Estimates for ideal, clean interfaces

Ni3Sn4(100) on top of CaMg2Sb2(0001) was studied in surrogate r²SCAN+rVV10 (remark: this method failed a lab check: work of separation), where its ideal work of separation equals 1.7 J/m^2. Within surrogate r²SCAN+rVV10, Fm-3m PtIn2(110) on Pn-3m SiC2N4(110) (remark: this method failed a lab check: work of separation) is found to have an ideal work of separation of 0.6 J/m^2. R-3m LiPb(11-20) on Fm-3m TbAs(100) was studied in surrogate r²SCAN+rVV10, where its ideal work of separation equals 0.9 J/m^2. Within surrogate r²SCAN+rVV10, TiRu(111) on top of NbC(100) is found to have an ideal work of separation of 3.4 J/m^2. Within surrogate r²SCAN+rVV10, Hf3Ge2(100) on top of Ba3SiO5(001) (remark: this method failed a lab check: work of separation) is found to have an ideal work of separation of 1.8 J/m^2. Within surrogate r²SCAN+rVV10, Im-3m W(110) on P-6m2 ZrTe(10-10) is found to have an ideal work of separation of 1.9 J/m^2. Within surrogate r²SCAN+rVV10, CoSi2(110) on top of CdTe(110) (remark: this method failed a lab check: work of separation) is found to have an ideal work of separation of 1.1 J/m^2. P4/mbm Ta3B2(100) on I41/a SrWO4(101) was studied in surrogate r²SCAN+rVV10 (remark: this method failed a lab check: work of separation), where its ideal work of separation equals 1.3 J/m^2. Within surrogate r²SCAN+rVV10, Fe(110) on Sr2TiO4(001) (K2NiF4 structure) (remark: this method failed a lab check: a work of adhesion's change between two substrates) is found to have an ideal work of separation of 1.1 J/m^2. BaAg5(10-10) on top of GaAs(100) was studied in surrogate r²SCAN+rVV10 (remark: this method failed a lab check: work of separation), where its ideal work of separation equals 1.5 J/m^2. Cs2ZrCl6(100) on top of CaCd2P2(0001) was studied in surrogate r²SCAN+rVV10, where its ideal work of separation equals 0.2 J/m^2. Within surrogate r²SCAN+rVV10, Al(111) on top of Bi2Ir2O7(110) is found to have an ideal work of separation of 4.3 J/m^2.